Machine-learning estimates for real and hypothetical materials (not simulated directly).

ML-r2SCAN+rVV10 with HSE06 band edges run on fluorite-type PrH2 (110)/cubic ZnS (100) stack, fit 2 (remark: this method failed a lab check; 4f levels left out) finished: n-type SBH = 0.93 eV
ML-r2SCAN+rVV10 with HSE06 band edges run on hexagonal NbN (10-10)/cubic Li3Sb (100) stack, fit 3 (remark: this method failed a lab check) finished: n-type SBH = 1.18 eV
ML-r2SCAN+rVV10 with HSE06 band edges run on tetragonal NbAs (001)/cubic ZnS (110) stack (remark: this method failed a lab check) finished: n-type SBH = 1.32 eV
ML-r2SCAN+rVV10 with HSE06 band edges run on cubic LaSn3 (111)/cubic HfO2 (111) stack (remark: this method failed a lab check) finished: n-type SBH = 1.32 eV
ML-r2SCAN+rVV10 with HSE06 band edges run on fcc Au (111)/cubic YNiBi (110) stack (remark: this method failed a lab check) finished: n-type SBH = 0.17 eV
ML-r2SCAN+rVV10 with HSE06 band edges run on hexagonal Ti2AlC (0001)/orthorhombic Bi2TeO5 (100) stack (remark: this method failed a lab check) finished: n-type SBH = 1.53 eV
ML-r2SCAN+rVV10 with HSE06 band edges run on hexagonal Ru (0001)/cubic GeTe (110) stack (remark: this method failed a lab check) finished: n-type SBH = 0.21 eV
ML-r2SCAN+rVV10 with HSE06 band edges run on hexagonal BaAg5 (10-10)/trigonal CuScS2 (11-20) stack (remark: this method failed a lab check) finished: n-type SBH = 0.63 eV